## Fe$_5$Li (space group #132)
ML-r2SCAN meta-GGA results
spin polarisation of current: 66 %

## NiMnYGe$_2$ (space group #119)
ML-r2SCAN meta-GGA results
spin polarisation of current: 64 %

## Mn$_3$SrSi$_2$ (space group #194)
ML-r2SCAN meta-GGA results
spin polarisation of current: 22 %

## RbPbMnTe4 (space group P21/m)
ML-r2SCAN+rVV10 results
spin polarisation of current: 46 %

## Pd$_2$Ir$_4$AgBa$_6$ (space group #1)
ML-r2SCAN meta-GGA results
spin polarisation of current: 5 %

## RhSn$_6$Ni$_{21}$Sc$_9$Ca$_2$ (space group #160)
ML-r2SCAN meta-GGA results
spin polarisation of current: 11 %

## SnNi$_4$Sc (space group #216)
ML-r2SCAN meta-GGA results
spin polarisation of current: 4 %

## GaAgCu (space group #12)
ML-r2SCAN meta-GGA results
spin polarisation of current: 23 %

## Pt$_4$Ir$_{12}$Ni$_4$Zr$_3$Hf (space group #1)
ML-r2SCAN meta-GGA results
spin polarisation of current: 1 %

## Ni$_{10}$LaBa (space group #47)
ML-r2SCAN meta-GGA results
spin polarisation of current: 14 %

## Au$_7$Pt$_{12}$U$_3$La$_3$Sr (space group #69)
ML-r2SCAN meta-GGA results
spin polarisation of current: -21 %

## Al$_2$AuIr$_2$GaY$_2$ (space group #115)
ML-r2SCAN meta-GGA results
spin polarisation of current: 9 %